Neural-network predictions:

As2CrTe (P4/mmm, no. 123) by ML-r²SCAN+rVV10 => shear modulus 38.9 GPa
Ti2SrRa2O7 (I4/mmm, no. 139) by ML-r²SCAN => electron effective mass 0.73 m_e
InBiSr2S5 (Cmc2_1, no. 36), T = 300 K by ML-r²SCAN+rVV10 => isotopically pure lattice thermal conductivity 1.49 W/(m K)
SnMg2SiAs4 (I-4, no. 82), Sb_Sn by ML-HSE (remark: further charges may be stable) => transition level above valence band (+1/0) 1.43 eV